Machine-learning estimates, not calculations

## monoclinic HfO2, Sc on Hf's site next to Te on O's site
ML-estimated HSE06 results
remark: shallow levels aren't counted
-1/-3 level relative to the VBM: 5.65 eV